Machine-learning estimates, not calculations

formula, method, interface separation energy [J m⁻²]
Pm-3m TbHg(111) on Fm-3m Ca(111), ML-predicted r²SCAN+rVV10, 1.6